Ca4CoPaO8 [#65] | ML-r²SCAN+U | energy separation to the next valence band of the same spin 0.083 eV
Ba15Te4S13 [P1] | ML-r²SCAN+rVV10 | elastic constant C11 68 GPa
GdGaO2S [#99] | ML-DFT (r2SCAN) | mean atomic volume 15.3 Å³/atom
YNiPdB2 [#119] | ML-DFT (r2SCAN) | R(450 nm) 45.8 %
CoNi5Zn2 [I4/mmm] | ML-DFT (r2SCAN) | elastic modulus (E) 221 GPa
Cu(BF4)2 [#15] | ML-r²SCAN+U shifted to the HSE06 gap | νd 98
MgMnB4 [Pbam] | ML-DFT (r2SCAN) | current spin polarization 11 %
WOF4 [#14] | ML-r²SCAN+rVV10 | zero-point energy 63.8 meV atom⁻¹